Machine-learning estimates, not calculations

ML-estimated HSE06 predicts that one K atom in an interstitial position and one Ti atom in place of a host Zn atom side by side in ZnTe (F-43m) has a binding energy of the complex formed via Ti_Zn(+2) + K_i(+1) → Ti_Zn–K_i(+3) of -0.58 eV.
estimated HSE06 predicts that hafnium replacing a zinc atom next to hafnium substituting for zinc in zinc-blende ZnS has a binding energy of the +4 complex of -1.61 eV.
ML-predicted HSE06 gives interstitial Ta in the +3 charge state in Al2O3 (corundum) a migration enthalpy of 3.44 eV.
ML-estimated HSE06 gives the Sr-on-Hf substitution immediately neighbouring Ge at a site normally held by Hf in HfSiO4 (I41/amd) (remark: shallow levels aren't counted) an energy of the 0/-1 transition above the valence band top of 1.18 eV.
ML-HSE06 gives the C_O-Cu_Sn pair in rutile SnO2 a binding energy associated with C_O(+4) + Cu_Sn(-2) → C_O–Cu_Sn(+2) of 5.78 eV.
ML-estimated HSE06 gives an Al_C substitution next to Bi at a C site in diamond (C) (remark: shallow levels aren't counted) a transition level above valence band (+2/+1) of 1.24 eV.
estimated HSE06 predicts that Nb at a Hf site paired with a C_i interstitial in monoclinic HfO2 has a fixed-charge binding energy for Nb_Hf(-1) + C_i(-3) → Nb_Hf–C_i(-4) of -0.04 eV.
ML-predicted HSE06 gives Zr in place of one Be atom paired with interstitial Li in bromellite (BeO) a binding energy (positive if they attract) (Fermi level at the conduction band's bottom) of 1.74 eV.
ML-r2SCAN gives Mo interstitial [+1] in wurtzite AlN a long-range migration barrier of 2.02 eV.
surrogate HSE06 predicts that a complex of As at a Ga site and P on the O site in β-Ga2O3 (remark: shallow levels aren't counted) has a position of the +5/+3 level above the VBM of 1.3 eV.
estimated HSE06 predicts that the Pd_Si-Li_i complex in c-Si has a binding energy of the neutral pair of 0.97 eV.
ML-estimated HSE06 gives a complex of a Ta_Ga substitution and Ti replacing a Ga atom in zinc-blende GaAs (F-43m) a stabilization energy of the pair in Ta_Ga(+2) + Ti_Ga(+1) → Ta_Ga–Ti_Ga(+3) of -0.53 eV.